Estimates, from a fitted model

For each compound: ML-estimated volume per atom V₀ [Å³]; ML-estimated heat of formation [eV/atom]; ML-estimated modulus of rigidity [GPa]
Sr$_{8}$HoO$_{6}$F$_{4}$ 17.76, -3.44, 43.6
H$_{7}$C$_{2}$BrN$_{4}$O 10.64, -0.30, 5.8
Tl$_{2}$CoSnS$_{4}$ 24.8, -0.48, 13.9
Se$_{3}$As$_{4}$ 25.3, -0.09, 12.5
TeH$_{12}$C$_{4}$Se$_{2}$F$_{4}$ 11.81, -0.54, 5.3
CdHg$_{4}$Ge$_{6}$S$_{6}$Br$_{4}$N$_{6}$ 21.8, -0.30, 18.4
HfZnO$_{3}$ 11.45, -3.00, 80
Y$_{2}$S$_{2}$Se 25.5, -2.38, 30.9
NaCu2P2HO8 11.03, -1.92, 33.5
CeAuMg0.95Y0.05 (P-62m) 24.4, -0.61, 21.5
Cs2AlZnF7 16.63, -3.32, 20.6
K4Mo2Cl10O 26.0, -1.76, 9.1
Ca2MgTeO6 11.65, -2.66, 82
LiCa$_{2}$CuSO$_{8}$ 12.16, -2.20, 28.7
KYbO$_{2}$ 15.27, -3.01, 49.0
Rb$_{3}$Na$_{2}$Bi$_{7}$Pb$_{3}$S$_{16}$ 26.9, -0.64, 21.3